Estimates, from a fitted model

For each compound: ML-estimated fundamental band gap [eV]; ML-estimated optical dielectric constant; ML-estimated highest phonon frequency [cm-1]; ML-estimated melting point T_m [kelvins]
CsAgZrSe3 | 1.13 7.6 228 1300
SrCe(PS4)2 | 2.62 4.71 578 1300
Ba3InO4Cl | 3.84 3.69 604 1800
RbMnAsSe4 | 1.50 6.0 310 800
Ca3Fe2Se5Br2 | 1.11 5.8 288 1200
K0.1Cs0.9Bi3Se5 | 0.45 13.4 175 1000
Ir4P2O9 | 1.75 6.1 1014 1500
SmGaO3 | 4.94 4.16 684 2000